ML-r2SCAN with HSE06 band edges gives iridium replacing aluminum in kappa-Al2O3 (in the growth that favours it most) (remark: further charges may be stable) a formation energy with Fermi level in mid gap of 2.1 eV. ML-r2SCAN with HSE06 band edges gives nickel replacing tin in tetragonal O5 S1 Sn2 (space group P-421c) (in the growth that favours it most) (remark: further charges may be stable) a formation energy with Fermi level in mid gap of 1.1 eV. ML-r2SCAN with HSE06 band edges predicts that Ca vacancy in CaSc2TiO6 (space group R3) (in the growth that favours it most) (remark: further charges may be stable) has a formation energy with Fermi level in mid gap of 0.6 eV. ML-r2SCAN with HSE06 band edges gives yttrium replacing barium in orthorhombic Ba4 O10 Ti3 (space group Fmm2) (in the growth that favours it most) (remark: further charges may be stable) a formation energy with Fermi level in mid gap of -1.0 eV.